| Crystal | Space group | Case | Method | Remark | Result |
|---|---|---|---|---|---|
| La2Si2O7 | P21/c | - | ML-r²SCAN, quasi-harmonic to first order | - | mean linear thermal expansion at 300 K by r2SCAN 5.3 10⁻⁶/K |
| monoclinic sodium copper fluoride NaCuF5 | C2/c | (011) facet, from the bulk band edges | ML-HSE06 hybrid DFT | - | ionization energy 10.14 eV |
| V-doped Al at 600 K | - | - | ML-r2SCAN meta-GGA | - | free energy of segregation to grain boundaries -0.22 eV |
| ZnAl2Te4 | I-4 | Te on Zn's site | ML-DD-RSH-CAM | further charges may be stable | transition level above valence band (+1/0) 0.66 eV |